Estimates, from a fitted model

# ML-estimated hardness [HV]; ML-estimated maximum zone-centre phonon frequency [cm⁻¹]; ML-estimated Hill shear modulus [GPa]; ML-estimated Debye temperature [K]
tin iridium oxide Sn₂Ir₂O₇ 1500 757 100 460
Ga₆CaBa₂SeO₁₅ 613 897 42 390
Ta0.24Mn2.76 782 336 90 420
calcium iridium boride CaIr₃B 800 521 90 280
calcium magnesium aluminum silicide Ca₀.₉₃₁Mg₂.₀₆₁Al₀.₀₀₃₂Si₀.₀₀₄₈ 210 270 21 360
magnesium gallium silver sulfide Mg₂GaAgS₄ 250 382 20 300
Tl₂SiAs₂S₆ 61 537 11 180
NdSi₃Ni 739 395 75 440
B₂DyNi₂ 1000 691 74 400
ruthenium titanium boride Ru₂₁Ti₂B₆ 1000 579 110 430
Mn2.15Ir4.56Ni0.44B2 800 503 110 320
Cd2Ag2Se3O12 250 846 20 260
niobium nickel nitride Nb₂NiN 1100 589 100 410
Ca3Be2Ge3Ag2O12 607 927 41 410
TmSI [P4/nmm, #129] 170 309 15 160
copper palladium sulfide CuPd₂S₃ 270 378 29 270
BaGa2GeTe6 260 260 14 170
La0.931Al0.008Cd2.051Ge0.01 210 145 21 180
manganese carbide Mn₂C 1200 607 100 530
Hf1.37Ni2Sn1.63 745 249 69 320
NiEu2Se4 250 226 26 210